Learned estimates of DFT results for real and hypothetical materials (not simulated directly):

With ML-r²SCAN, we obtain for Ge2O6Ti [#5] a static dielectric constant κ of 6.06.
Calculations on Cu7Fe6GdO20 [#6] with ML-r2SCAN+U and HSE06 yield a static dielectric constant κ of 19.3.
Calculations on ReOsTiAl2P [C2] with ML-HSEsol yield a static dielectric constant κ of 35.6.
Calculations on FeIrO6Y2 [#14] with ML-r2SCAN+U and HSE06 yield a static dielectric constant κ of 18.7.
With ML-r2SCANh, we obtain for CaFe2S2Se2 [#2] a static dielectric constant κ of 14.7.
With ML-r2SCAN and HSE06, we obtain for CaF12P2 [#115] a static dielectric constant κ of 4.05.
With ML-r2SCAN+U and PBEsol+U, we obtain for Mn2SnSiO6 [Pnma] a static dielectric constant κ of 11.9.
Calculations on Ba2Sr3Mn3NiS9 [P2/c] with ML-r2SCAN+rVV10 and HSE06 yield a static dielectric constant κ of 13.1.